Estimates from a network trained on simulations for materials that may not exist (not calculations):

We ran ML-r2SCAN+rVV10 on Ba2Cd(BO3)2 (No. 68) and found that its shear modulus is 33.1 GPa. We ran ML-r2SCAN+rVV10 on KRaP3O9 (No. 2) and found that its shear modulus is 19.6 GPa. When Co6B (No. 57) is calculated with ML-r2SCAN, the shear modulus is 81 GPa. We ran ML-r2SCAN on NiNb2O (No. 115) and found that its shear modulus is 76 GPa.